ML estimates for known or invented materials (not calculations)

[ML-r2SCAN] Na2CN2 (disodium cyanamide) in #139: isotopically pure average lattice thermal conductivity at 300 K (r2SCAN, BTE) = 6.7 W m-1 K-1
[ML-r²SCAN+rVV10] UAgSb3As9S21 in #2, temperature: 300: isotopically pure average lattice thermal conductivity at 300 K (r2SCAN, BTE) = 0.69 W m-1 K-1
[ML-r2SCAN] Mg2Te3O8 in #15, absolute temperature 300 K: monoisotopic lattice thermal conductivity = 3.13 W m-1 K-1
[ML-r²SCAN+U] ZrNi2Ge3O10 in #143, absolute temperature 300 K: monoisotopic lattice thermal conductivity = 7.1 W m-1 K-1
[ML-r²SCAN+rVV10] Pb7Bi4O13 in #81: isotopically pure average lattice thermal conductivity at 300 K (r2SCAN, BTE) = 0.91 W m-1 K-1
[ML-r2SCAN] Sn3HfO8 in #71, absolute temperature 300 K: monoisotopic lattice thermal conductivity = 30.0 W m-1 K-1
[ML-r2SCAN] NdSe2 (neodymium diselenide) in #14, absolute temperature 300 K: monoisotopic lattice thermal conductivity = 2.37 W m-1 K-1
[ML-r2SCAN] Mg2CrHg3SbSe6 in #2: isotopically pure average lattice thermal conductivity at 300 K (r2SCAN, BTE) = 0.70 W m-1 K-1
[ML-r2SCAN] Zn2Fe2Cu3BiS8 in #8: isotopically pure average lattice thermal conductivity at 300 K (r2SCAN, BTE) = 3.6 W m-1 K-1
[ML-r2SCAN] CsTlCaSi4O10 in #2: isotopically pure average lattice thermal conductivity at 300 K (r2SCAN, BTE) = 1.29 W m-1 K-1
[ML-r²SCAN+rVV10] NaGaTe2 in C2/c, temperature: 300: isotopically pure average lattice thermal conductivity at 300 K (r2SCAN, BTE) = 0.64 W m-1 K-1
[ML-r2SCAN] Np(P2S6)2 in #88: isotopically pure average lattice thermal conductivity at 300 K (r2SCAN, BTE) = 0.75 W m-1 K-1
[ML-r2SCAN] Sr2Te3O8 in #15, absolute temperature 300 K: monoisotopic lattice thermal conductivity = 1.37 W m-1 K-1
[ML-r²SCAN+U] CoMnP2O7 in P1, at 300 K: monoisotopic lattice thermal conductivity = 1.88 W m-1 K-1
[ML-r²SCAN+U] Sr3Fe2NiTeO11 in #186, absolute temperature 300 K: monoisotopic lattice thermal conductivity = 2.25 W m-1 K-1
[ML-r2SCAN] KUO2(NO3)3 in #15, absolute temperature 300 K: monoisotopic lattice thermal conductivity = 0.67 W m-1 K-1
[ML-r2SCAN] Na2TcH9 in #189, absolute temperature 300 K: monoisotopic lattice thermal conductivity = 1.90 W m-1 K-1
[ML-r²SCAN+rVV10] CsHf2Br9 in #13, absolute temperature 300 K: monoisotopic lattice thermal conductivity = 0.34 W m-1 K-1
[ML-r2SCAN] TmGeSbO6 in #149, absolute temperature 300 K: monoisotopic lattice thermal conductivity = 14.1 W m-1 K-1
[ML-r2SCAN] BeAl2SiO6 in #14: isotopically pure average lattice thermal conductivity at 300 K (r2SCAN, BTE) = 24.2 W m-1 K-1
[ML-r2SCAN] FeO2 (iron dioxide) in #12: isotopically pure average lattice thermal conductivity at 300 K (r2SCAN, BTE) = 25.1 W m-1 K-1
[ML-r2SCAN] Sr4BiTaV6O22 in P1: isotopically pure average lattice thermal conductivity at 300 K (r2SCAN, BTE) = 1.46 W m-1 K-1
[ML-r²SCAN+U] ScCrSbO6 in P42nm, at 300 K: monoisotopic lattice thermal conductivity = 12.7 W m-1 K-1
[ML-r2SCAN] Sm(BrO3)3 in #173, absolute temperature 300 K: monoisotopic lattice thermal conductivity = 0.90 W m-1 K-1
[ML-r2SCAN] Cs3AcV2Cd2O10 in #127, temperature: 300: isotopically pure average lattice thermal conductivity at 300 K (r2SCAN, BTE) = 0.93 W m-1 K-1
[ML-r²SCAN+rVV10] Be3SiSb2Te2 in P-4m2, temperature: 300: isotopically pure average lattice thermal conductivity at 300 K (r2SCAN, BTE) = 77 W m-1 K-1
[ML-r2SCAN] Rb3PaTe4 in Cmmm, temperature: 300: isotopically pure average lattice thermal conductivity at 300 K (r2SCAN, BTE) = 0.88 W m-1 K-1
[ML-r2SCAN] MgGaF5 in C2, at 300 K: monoisotopic lattice thermal conductivity = 5.8 W m-1 K-1
[ML-r2SCAN] CaP2O6 in P-31m, at 300 K: monoisotopic lattice thermal conductivity = 19.5 W m-1 K-1
[ML-r2SCAN] GaAlB2As4 in #82, temperature: 300: isotopically pure average lattice thermal conductivity at 300 K (r2SCAN, BTE) = 62 W m-1 K-1
[ML-r²SCAN+rVV10] SnMoO4 in #52: isotopically pure average lattice thermal conductivity at 300 K (r2SCAN, BTE) = 1.71 W m-1 K-1
[ML-r²SCAN+D4] TmLaO2F2 in #156, temperature: 300: isotopically pure average lattice thermal conductivity at 300 K (r2SCAN, BTE) = 5.3 W m-1 K-1